Crystal; Symmetry; System; Theory; Result
TaSc₆O₁₂; R3̄, no. 148; -; ML-DFT-r2SCAN; predicted bandgap 0.00 eV
Co₂Ho₂SiC; Immm, no. 71; (001)-oriented surface; ML-RPBE; DFT-RPBE CH₃ adsorption energy 0.27 eV